Formula	Space group	Case	Functional	Remark	Result
amorphous Fe73Ga22B5 (at.%)	-	-	ML-r2SCAN meta-GGA	a learned potential made the glass; the modulus is about 15% above a fully relaxed glass's	elastic modulus (E) 127 GPa
SrZnAsF	P4/nmm	La on Sr's site	ML-HSE06 hybrid DFT	further charges may be stable	charge-state transition level (0/+1) referenced to the VBM 1.43 eV
Gd3NpO4Br4	Amm2	-	ML-HSE06 hybrid DFT	-	estimated band-gap energy 3.05 eV
AgNbO3/BiGaO3 on K0.5Ag0.5NbO3(001)	-	-	an ML model of a dielectric-dependent hybrid + spin-orbit coupling	this method failed a lab check	valence band discontinuity ΔEv (positive if higher in AgNbO3) -0.10 eV
Ce3In21W7S2O45	Amm2	-	ML-r2SCAN meta-GGA	-	enthalpy of formation -1.98 eV per atom
ThMn6Sn2S12	Cmmm	-	ML-r2SCAN meta-GGA	-	directionally averaged lattice thermal conductivity κl at 300 K for a monoisotopic composition (Peierls–Boltzmann equation, r2SCAN) 1.41 W/m-K
Al0.3125Ga0.6875As0.0625Sb0.9375/InAs0.75P0.1875Sb0.0625 heterojunction, pseudomorphic on GaSb(001)	-	-	ML-HSE06 + spin-orbit coupling	this method failed a lab check	conduction band discontinuity ΔEc (positive if higher in InAs0.75P0.1875Sb0.0625) -1.03 eV
amorphous Ta66Ti34 oxide	-	-	ML-r2SCAN+rVV10	a learned potential made the glass	energy of formation -3.11 eV per atom
LiSi3BO8	P21	O vacancy, in the growth that favours it most	ML-r2SCAN with HSE06 band edges	further charges may be stable	formation energy (EF = Eg/2) 1.56 eV
CaBe(CO3)2	P-421m	-	ML-r2SCAN meta-GGA	without LO-TO splitting	ω_max(Γ) 1568 1/cm
Ti3SnCN	P-3m1	-	ML-r2SCAN meta-GGA	-	enthalpy of formation -1.15 eV per atom
Ti3Sn on a-Al2O3	-	-	ML-r2SCAN meta-GGA	a learned potential made the glass; this method failed a lab check	WF_eff 3.86 eV
Cu2Bi3I2	R-3m	(01-15) surface	ML-r2SCAN meta-GGA	-	surface formation energy 0.12 J/m2
Cu2Mn4WTe8	P-42m	(001) surface	ML-r2SCAN+rVV10	-	ionization potential 5.01 eV
ordered CsRb1.5K0.5TaO4	P1	-	ML-PBE0	-	εs 7.9
YSb/AlSb(001) Schottky contact	-	-	ML-r2SCAN meta-GGA	-	interfacial energy 0.62 J/m2
Hf5Ge3/ZnO(0001) Schottky contact	-	-	ML-r2SCAN with HSE06 band edges	this method failed a lab check	electron injection barrier -0.78 eV
Sc3Mn2Ga9	Immm	neutral missing Sc atom, scandium-rich environment	ML-r2SCAN meta-GGA	-	defect formation energy 2.44 eV
Ni3Si/Cd2SeTe(001) Schottky contact	-	-	ML-r2SCAN meta-GGA	-	interfacial energy 1.32 J/m2
Ca-terminated CaZrO3(010)/Co(0001) interface	-	-	ML-r2SCAN+rVV10 with HSE06 band edges	-	electron injection barrier 1.93 eV
In0.375Ga0.625As0.8125Sb0.1875/Hg0.1875Zn0.8125S heterojunction, pseudomorphic on InP(110)	-	-	ML-HSE06 + spin-orbit coupling	this method failed a lab check	conduction band discontinuity ΔEc (positive if higher in Hg0.1875Zn0.8125S) -0.03 eV
ZrN(100)/monolayer GeSe	-	-	ML-r2SCAN+rVV10 with HSE06 band edges	this method failed a lab check	electron injection barrier 0.27 eV
InSb3S6	P21/m	-	ML-r2SCAN and r2SCAN+rVV10	-	electronic part of the relative permittivity (εel) 8.9
NbCoIrGa	I-4m2	-	ML-PBEsol + spin-orbit coupling	-	bulk resistivity at room temperature 47 μΩ-cm
amorphous Ge29Si24Se47 (at.%)	-	-	an ML model of a learned potential	-	mass density 3.86 g cm⁻³
CsLi2P	Pmmn	antisite Li on the Cs sublattice	ML-r2SCAN with HSE06 band edges	further charges may be stable	charge-state transition level (-1/0) referenced to the VBM 1.67 eV
TiS3(001)/Ba3In2O6(001) heterointerface	-	-	ML-r2SCAN+rVV10 with HSE06 band edges	-	valence band discontinuity ΔEv (positive if higher in TiS3) -0.25 eV
Sr3Ni2Al7	R-3m	neutral Ni vacancy, Ni-rich	ML-r2SCAN meta-GGA	-	defect formation energy 1.58 eV
Hf4AlC2	P63/mmc	(21-30) slab	ML-r2SCAN+rVV10	-	workfunction 3.51 eV
Ti6Zn4Ga8Pd15Pb3	P4/mmm	-	ML-r2SCAN meta-GGA	-	enthalpy of formation -0.57 eV per atom
Ca0.5Pb0.5Zr0.5Ge0.5O3/Sr0.5Pb0.5ZrO3 heterojunction, pseudomorphic on SrTiO3(001)	-	-	an ML model of a dielectric-dependent hybrid + spin-orbit coupling	this method failed a lab check	conduction band discontinuity ΔEc (positive if higher in Sr0.5Pb0.5ZrO3) -0.45 eV
Au(111) covered by ErMg(100)	-	-	ML-r2SCAN+rVV10	this method failed a lab check	ideal work of separation (W_sep) 3.81 J/m2